Estimates for ideal, clean interfaces

Fm-3m GdSb(100) on Pm-3m YAg(111)
functional: ML-estimated r2SCAN+rVV10
work of separation: 2.16 J/m²

tetragonal ZrH2(101)/trigonal Ba3MgNb2O9(01-11)
functional: ML-estimated r2SCAN+rVV10
remark: this method failed a lab check: work of separation
work of separation: 1.65 J/m²

P4/mcc NbTe4(100) on R-3m MgCN2(01-12)
functional: ML-estimated r2SCAN+rVV10
remark: this method failed a lab check: work of separation
work of separation: 0.27 J/m²

P4/mcc NbTe4(110) on I-42d AgInSe2(101)
functional: ML-estimated r2SCAN+rVV10
remark: this method failed a lab check: work of separation
work of separation: 0.31 J/m²

hexagonal TiB2(10-11)/orthorhombic BaPd(010)
functional: ML-estimated r2SCAN+rVV10
work of separation: 1.43 J/m²

trigonal CaMg2Bi2(0001)/orthorhombic SrSnO3(010)
functional: ML-estimated r2SCAN+rVV10
work of separation: 2.05 J/m²

cubic Ir(100)/orthorhombic SiSe2(010)
functional: ML-estimated r2SCAN+rVV10
remark: this method failed a lab check: work of separation
work of separation: 2.39 J/m²

tetragonal CoPt(100)/monoclinic Cu6Sn5(001)
functional: ML-estimated r2SCAN+rVV10
work of separation: 3.42 J/m²

cubic ThRh3(110)/monoclinic Nb2Se3(10-1)
functional: ML-estimated r2SCAN+rVV10
work of separation: 2.06 J/m²

Ca(111) on a CoSi(110) substrate
functional: ML-estimated r2SCAN+rVV10
remark: this method has passed no lab check, and failed one on pairs that react
work of separation: 2.45 J/m²

Re(0001) on a SrF2(111) substrate
functional: ML-estimated r2SCAN+rVV10
remark: this method failed a lab check: a work of adhesion's change between two substrates
work of separation: 0.47 J/m²

TiAl(101) on a Nb2C(01−12) substrate
functional: ML-estimated r2SCAN+rVV10
remark: this method has passed no lab check, and failed one on pairs that react
work of separation: 3.31 J/m²